ML-r²SCAN gives Mg2NI in Pnma (evaluated at temperature T = 300 K) an isotope-pure lattice thermal conductivity (LTC) of 3.1 W m⁻¹ K⁻¹.
ML-r2SCAN+rVV10 gives BeSiSbP in Cc a direction-averaged phonon thermal conductivity of the isotopically pure crystal at 300 K from the Boltzmann transport equation with r2SCAN of 55 W m⁻¹ K⁻¹.
ML-r²SCAN predicts that KBa2Hg2Nb3O12 in I41/acd (temperature: 300) has a direction-averaged phonon thermal conductivity of the isotopically pure crystal at 300 K from the Boltzmann transport equation with r2SCAN of 1.4 W m⁻¹ K⁻¹.
ML-r2SCAN+rVV10 gives HfTe2S6 in C2/m (evaluated at temperature T = 300 K) an isotope-pure lattice thermal conductivity (LTC) of 2.6 W m⁻¹ K⁻¹.
ML-r2SCAN+U predicts that Bi2NiScO6 in Pc (at 300 K) has an isotope-pure lattice thermal conductivity (LTC) of 2.3 W m⁻¹ K⁻¹.
ML-r2SCAN+rVV10 predicts that ZnGe2 in I4122 has a direction-averaged phonon thermal conductivity of the isotopically pure crystal at 300 K from the Boltzmann transport equation with r2SCAN of 5 W m⁻¹ K⁻¹.
ML-r²SCAN predicts that KSn2SbSe6 in I-4 (evaluated at temperature T = 300 K) has an isotope-pure lattice thermal conductivity (LTC) of 0.4 W m⁻¹ K⁻¹.
ML-r²SCAN predicts that MgGa2O4 in Fd-3m has a direction-averaged phonon thermal conductivity of the isotopically pure crystal at 300 K from the Boltzmann transport equation with r2SCAN of 23 W m⁻¹ K⁻¹.
ML-r²SCAN predicts that LiBa4AuO6 in Cmcm (evaluated at temperature T = 300 K) has an isotope-pure lattice thermal conductivity (LTC) of 2.5 W m⁻¹ K⁻¹.
ML-r²SCAN predicts that HfScTi3Co3O14 in P-1 (evaluated at temperature T = 300 K) has an isotope-pure lattice thermal conductivity (LTC) of 7 W m⁻¹ K⁻¹.
ML-r2SCAN+U gives ZnReF6 in P-3c1 (evaluated at temperature T = 300 K) an isotope-pure lattice thermal conductivity (LTC) of 4 W m⁻¹ K⁻¹.
ML-r²SCAN predicts that Sr2HfSnO6 in P21/c (evaluated at temperature T = 300 K) has an isotope-pure lattice thermal conductivity (LTC) of 5 W m⁻¹ K⁻¹.
ML-r2SCAN+U gives Sr3Ni3Pt2O10 in R-3 (evaluated at temperature T = 300 K) an isotope-pure lattice thermal conductivity (LTC) of 3 W m⁻¹ K⁻¹.
ML-r2SCAN+U gives PbBiCrTiO6 in R3 (evaluated at temperature T = 300 K) an isotope-pure lattice thermal conductivity (LTC) of 3.1 W m⁻¹ K⁻¹.
ML-r2SCAN+rVV10 gives Ag2BaSiSe4 in I-42m (evaluated at temperature T = 300 K) an isotope-pure lattice thermal conductivity (LTC) of 0.7 W m⁻¹ K⁻¹.
ML-r²SCAN predicts that Ca2HfMg2N4 in P-1 has a direction-averaged phonon thermal conductivity of the isotopically pure crystal at 300 K from the Boltzmann transport equation with r2SCAN of 6 W m⁻¹ K⁻¹.